Estimated by a model fitted to DFT

Within ML-predicted r2SCAN+rVV10, a film of P4_12_12 Ti5Si4(100) on P-3m1 NiTe2(0001) is found to have a work of separation of 2.06 J/m². Within ML-predicted r2SCAN+rVV10, a film of P6_3/mmc Er(0001) on P6_3/mcm Ti5Si3(0001) is found to have a work of separation of 2.98 J/m². I-42d ZnSiAs2(100) on Pm-3m KMgH3(100) was studied in ML-predicted r2SCAN+rVV10, where its work of separation equals 0.98 J/m². Within ML-predicted r2SCAN+rVV10, Pt(001) on a V2C(110) substrate (remark: this method has passed no lab check, and failed one on pairs that react) is found to have a work of separation of 5.3 J/m². Within ML-predicted r2SCAN+rVV10, Ag(001) on a GaN(11−20) substrate (remark: this method failed its lab check) is found to have a work of separation of 1.24 J/m². P4/mmm BaNb4O6(001) on R-3m Ba3V2O8(0001) was studied in ML-predicted r2SCAN+rVV10 (remark: this method failed a lab check: work of separation), where its work of separation equals 0.82 J/m². P6/mmm YCu5(10-10) on Pmn21 Cu2MgSiSe4(010) was studied in ML-predicted r2SCAN+rVV10 (remark: this method failed a lab check: work of separation), where its work of separation equals 1.34 J/m². a film of Fm-3m Pt(110) on Pm-3m SrTl(111) was studied in ML-predicted r2SCAN+rVV10, where its work of separation equals 3.25 J/m². a film of Pm-3n W(100) on Fm-3m HfB12(110) was studied in ML-predicted r2SCAN+rVV10, where its work of separation equals 6.06 J/m². Within ML-predicted r2SCAN+rVV10, a film of Fd-3m LaRh2(111) on P-3m1 Tm2O2S(0001) (remark: this method failed a lab check: work of separation) is found to have a work of separation of 1.58 J/m². Within ML-predicted r2SCAN+rVV10, Zr(0001) on a CaF2(110) substrate (remark: this method failed a lab check: a work of adhesion's change between two substrates) is found to have a work of separation of 1.05 J/m². a film of Pm-3m YPt3(110) on R-3m PtCoO2(01-12) was studied in ML-predicted r2SCAN+rVV10, where its work of separation equals 2.49 J/m². a film of P6_3/mmc NiAs(10-10) on Fd-3m Ca2Nb2O7(110) was studied in ML-predicted r2SCAN+rVV10 (remark: this method failed a lab check: work of separation), where its work of separation equals 0.46 J/m². a film of F-43m BN(110) on R-3m Sb2Te3(0001) was studied in ML-predicted r2SCAN+rVV10, where its work of separation equals 0.33 J/m². Within ML-predicted r2SCAN+rVV10, a film of I4_1/amd YSi2(101) on I4/mmm NbPd3(001) is found to have a work of separation of 3.75 J/m². Within ML-predicted r2SCAN+rVV10, a film of P6_3/mmc VP(10-10) on I4/mmm La2BiO2(103) is found to have a work of separation of 1.01 J/m².